Estimates for ideal, clean interfaces

an orthorhombic Mo2C(010)/trigonal Ti6O(10-10) junction was studied in estimated r2SCAN+rVV10, where its work of separation equals 6.33 J/m2.

I4/mmm Hf3Te2(001) on Pna21 CdP2(100) was studied in estimated r2SCAN+rVV10 (remark: this method failed a lab check: work of separation), where its work of separation equals 0.43 J/m2.

Within estimated r2SCAN+rVV10, a cubic LaSe(100)/cubic CaSe(100) junction (remark: this method failed a lab check: work of separation) is found to have a work of separation of 1.19 J/m2.

Within estimated r2SCAN+rVV10, a cubic ThRh3(110)/monoclinic Li3TaO4(001) junction (remark: this method failed a lab check: work of separation) is found to have a work of separation of 1.69 J/m2.